Estimated by a model fitted to DFT

Formula, Functional, Remark, Work of separation [J m⁻²]
Pnma Ir2Si(010) on Pna21 LiB3O5(100), ML-predicted r2SCAN+rVV10, this method failed a lab check: work of separation, 0.7
Fm-3m DyH2(110) on I4/mcm Zr2Ni(110), ML-predicted r2SCAN+rVV10, -, 2.2
FeP₂(010) (Pnnm)/AlGaAs₂(112) (P4̄m2) [zincblende (110)] stack, ML-predicted r2SCAN+rVV10, -, 1.1
Zr(0001) (P6₃/mmc)/Tc(101̄0) (P6₃/mmc) stack, ML-predicted r2SCAN+rVV10, -, 4.9